Approximate values from a learned model for materials that may not exist

We ran ML-r²SCAN on a dilute solid solution of zinc in manganese (space group #217) and found that its solution energy relative to the elemental solute is -0.31 eV.

We ran ML-r2SCAN+rVV10 on bismuth aluminum arsenide (BiAlAs<sub>2</sub>) (space group #29) and found that its B<sub>0</sub> is 48.4 GPa.

We ran ML-r²SCAN on amorphous silicon aluminum calcium oxynitride (Si<sub>0.74</sub>Al<sub>0.15</sub>Ca<sub>0.11</sub>O<sub>1.024</sub>N<sub>0.527</sub>) (remark: a learned potential made the glass) and found that its ε(0) is 7.14.

When the (100) surface plane of scandium manganese germanide (Sc<sub>2</sub>Mn<sub>3</sub>Ge) (space group #40) is calculated with ML-r²SCAN, the work function is 3.40 eV.

When P21/m HfSe3(001) on Pbca HfO2(010) is calculated with ML-r2SCAN+rVV10 (remark: this method failed a lab check), the ideal work of separation is 0.42 J/m^2.

We ran ML-HSE06 on Zn replacing Ga (ZnGa) in BGa<sub>4</sub>Sb<sub>5</sub> (space group #44) (remark: further charges may be stable) and found that its acceptor ionization energy (0/-) is 0.00 eV.

When the interface of Si<sub>0.78125</sub>Ge<sub>0.21875</sub> with Ge grown on Si(001) is calculated with ML-HSE06 + spin-orbit coupling (remark: this method failed a lab check), the conduction-band offset (Ge minus Si<sub>0.78125</sub>Ge<sub>0.21875</sub>) is 0.33 eV.

When a-Ti<sub>0.53</sub>Te<sub>0.47</sub>O<sub>x</sub> is calculated with ML-r²SCAN (remark: a learned potential made the glass), the ε(0) is 25.0.

When cadmium beryllium telluride (CdBeTe<sub>2</sub>) (space group #122) is calculated with ML-HSE06+D3, the optical permittivity ε<sub>opt</sub> is 7.14.

When F on S's site in SiS2 (space group P21/c) is calculated with ML-DD-RSH-CAM (remark: further charges may be stable), the trap level E<sub>t</sub> − E<sub>v</sub> (+/0) is 2.51 eV.

We ran ML-r²SCAN on silver molybdenum arsenide (Ag<sub>3</sub>Mo<sub>2</sub>As<sub>3</sub>) (space group #123) and found that its predicted electronic band gap is 0.00 eV.

We ran ML-HSE06 on intermetallic Cs<sub>3</sub>AgPa<sub>4</sub> (space group #152) and found that its predicted electronic band gap is 0.00 eV.